ML estimates for possibly hypothetical materials:

formula	space group	method	second-order elastic constant C11 [GPa]
Zr2Cr3Ru	P63/mmc, No. 194	ML-r2SCAN meta-GGA	192
Y2MnAuN	P4/mmm, No. 123	ML-r2SCAN meta-GGA	201
Chevrel-phase LaMo6Se8	-	ML-r2SCAN meta-GGA	106
Ag3ZnGa12	P-3m1	ML-r2SCAN meta-GGA	88
Zr4InC2S	P-6m2	ML-r2SCAN meta-GGA	288
PtAu2ZrO5	P-1	ML-r2SCAN meta-GGA	195
Sr4PtZr3O12	P-1	ML-r2SCAN meta-GGA	275
NbZrZn2In2	P-3m1, No. 164	ML-r2SCAN meta-GGA	208
Nd3FeB7	Cmcm, No. 63	ML-r2SCAN meta-GGA	300
SrCoSe2O8	C2/m, No. 12	ML-r2SCAN+U	89
La3Pd4Be4	Amm2, No. 38	ML-r2SCAN meta-GGA	122
K4Nb2VAsO12	I-42d, No. 122	ML-r2SCAN meta-GGA	180
Ca4Cd2Rh3Pb3O18	C2/m, No. 12	ML-r2SCAN meta-GGA	216
Ca2AlNi3SbO10	P-1, No. 2	ML-r2SCAN+U and HSE06	240
Zr21O8	I4/m, No. 87	ML-r2SCAN meta-GGA	244
ErCo2C2	I4/mmm, No. 139	ML-r2SCAN meta-GGA	408
Zr3P6O17F8	P21/m, No. 11	ML-r2SCAN+rVV10	61
Gd14Si6CCl11	P-4m2	ML-r2SCAN meta-GGA	107
Y4Zr2Ti3Zn33Au3	Cm, No. 8	ML-r2SCAN meta-GGA	179
LaNi2B4	Immm, No. 71	ML-r2SCAN meta-GGA	346
Ge2Nb3Ru	R-3m	ML-r2SCAN meta-GGA	296
V4AsPN2	P-6m2, No. 187	ML-r2SCAN meta-GGA	296
Y5Zr5IrRh	P-3	ML-r2SCAN meta-GGA	117
LaBaAu2Si2	P-1, No. 2	ML-r2SCAN meta-GGA	120
Sr2C2F	C2/c, No. 15	ML-r2SCAN meta-GGA	83
Ta2Mn3Ni	P63/mmc, No. 194	ML-r2SCAN meta-GGA	307
HoAuIn	P-62m, No. 189	ML-r2SCAN meta-GGA	158
Mn2Co3Al	P63/mmc	ML-r2SCAN meta-GGA	246
Ca2Y8BiPd10	Cc, No. 9	ML-r2SCAN+rVV10	120
Sr3Zn2AgSn3	P-62m, No. 189	ML-r2SCAN meta-GGA	80
Li8Zr15In11Ag11	P-6m2, No. 187	ML-r2SCAN meta-GGA	161
CoCu3Sn6Pt9Au3	P4mm, No. 99	ML-r2SCAN meta-GGA	224